Estimated by a model fitted to DFT

Calculations on an orthorhombic YGe(111)/orthorhombic Sb₂S₃(100) junction with ML-estimated r²SCAN+rVV10 (remark: this method failed a lab check: work of separation) yield a work of separation of 1 J/m².

Calculations on a cubic TiN(100)/rhombohedral Sr₂NI(112̄0) junction with ML-estimated r²SCAN+rVV10 (remark: this method failed a lab check: work of separation) yield a work of separation of 0.6 J/m².

Calculations on the Ba(110)–Ta-terminated TaN(0001) (tungsten carbide type) interface with ML-estimated r²SCAN+rVV10 (remark: this method has passed no lab check, and failed one on pairs that react) yield a work of separation of 2.2 J/m².

Calculations on a cubic Sc₃InN(100)/hexagonal MoS₂(0001) junction with ML-estimated r²SCAN+rVV10 (remark: this method failed a lab check: work of separation) yield a work of separation of 1.5 J/m².

Calculations on a C15 MgCu₂(110)/trigonal MgBr₂(0001) junction with ML-estimated r²SCAN+rVV10 (remark: this method failed a lab check: work of separation) yield a work of separation of 0.4 J/m².

With ML-estimated r²SCAN+rVV10, we obtain for a bcc Cr(100)/tetragonal SrS₂(112) junction (remark: this method failed a lab check: work of separation) a work of separation of 2.6 J/m².

Calculations on a body-centered tetragonal In(101)/orthorhombic Ca₂Si(100) junction with ML-estimated r²SCAN+rVV10 (remark: this method failed a lab check: work of separation) yield a work of separation of 1.3 J/m².

With ML-estimated r²SCAN+rVV10, we obtain for Pm-3m CuAu3(110) on P-3m1 La2O3(01-11) (remark: this method failed a lab check: work of separation) a work of separation of 1 J/m².

Calculations on P4/mmm MnPt(110) on Fd-3m YIr2(110) with ML-estimated r²SCAN+rVV10 yield a work of separation of 3.9 J/m².

Calculations on a hexagonal NbSi₂(0001)/hexagonal LaZn₅(101̄0) junction with ML-estimated r²SCAN+rVV10 yield a work of separation of 2.9 J/m².

With ML-estimated r²SCAN+rVV10, we obtain for P63/mmc Nd(0001) on Pm-3m LaB6(111) a work of separation of 2.2 J/m².

Calculations on the Cr(110)–FeB-type HfSi(111) interface with ML-estimated r²SCAN+rVV10 (remark: this method has passed no lab check, and failed one on pairs that react) yield a work of separation of 3.6 J/m².

Calculations on a hexagonal Zr(0001)/cubic LuMg(100) junction with ML-estimated r²SCAN+rVV10 yield a work of separation of 2.7 J/m².

With ML-estimated r²SCAN+rVV10, we obtain for R-3m NaLuS2(10-14) on Pbam Bi2Al4O9(010) a work of separation of 0.5 J/m².

Calculations on a cubic ZrMo₂(111)/hcp Os(101̄1) junction with ML-estimated r²SCAN+rVV10 yield a work of separation of 6.3 J/m².

Calculations on a CsCl-type YbPd(110)/tetragonal Ta₅Si₃(110) junction with ML-estimated r²SCAN+rVV10 yield a work of separation of 3 J/m².

With ML-estimated r²SCAN+rVV10, we obtain for I-43d Y2C3(100) on Pnma SrNbO3(010) a work of separation of 2.2 J/m².

Calculations on a cubic PbSe(111)/rhombohedral Cs₂O(0001) junction with ML-estimated r²SCAN+rVV10 yield a work of separation of 0.4 J/m².

Calculations on a rhombohedral AgScO₂(0001)/hexagonal GaN(0001)A junction with ML-estimated r²SCAN+rVV10 yield a work of separation of 1.8 J/m².

Calculations on a trigonal SiO₂(101̄0)/trigonal Cs₂PtC₂(112̄0) junction with ML-estimated r²SCAN+rVV10 yield a work of separation of 1.4 J/m².

Calculations on a hcp Er(101̄0)/tetragonal TiAl(001) junction with ML-estimated r²SCAN+rVV10 yield a work of separation of 3.1 J/m².

With ML-estimated r²SCAN+rVV10, we obtain for Fd-3m Pd13Te3(100) on I4/mmm Sr4P2O(110) (remark: this method failed a lab check: work of separation) a work of separation of 1.7 J/m².

Calculations on a tetragonal NbP(001)/tetragonal HfH₂(101) junction with ML-estimated r²SCAN+rVV10 yield a work of separation of 3.1 J/m².

With ML-estimated r²SCAN+rVV10, we obtain for P2/c InNbO4(010) on F-43m LiZnN(110) a work of separation of 1.4 J/m².